Surrogate-model predictions

## Ca(111) on an IrO₂(110) substrate
ML-r2SCAN+rVV10 results
remark: this method has passed no lab check, and failed one on pairs that react
work of separation: 4.51 J/m²

## Li(110) on a HfSi(210) substrate
ML-r2SCAN+rVV10 results
remark: this method has passed no lab check, and failed one on pairs that react
work of separation: 1.76 J/m²

## matlockite-type PbBrF(001)/defect chalcopyrite ZnIn₂Se₄(001)
ML-r2SCAN+rVV10 results
work of separation: 0.4 J/m²

## Fm-3m VH2(111) on Fd-3m PrPt2(110)
ML-r2SCAN+rVV10 results
work of separation: 2.44 J/m²

## Fm-3m La(110) on I4/mmm TiAl3(001)
ML-r2SCAN+rVV10 results
work of separation: 2.33 J/m²

## cubic CaS(100)/orthorhombic Te₂SO₇(010)
ML-r2SCAN+rVV10 results
work of separation: 0.17 J/m²

## P42/mnm TaO2(101) on I4/mcm Ta2Ni(211)
ML-r2SCAN+rVV10 results
work of separation: 3.22 J/m²

## orthorhombic PtF₄(100)/rhombohedral Bi₂Se₃(0001)
ML-r2SCAN+rVV10 results
work of separation: 0.43 J/m²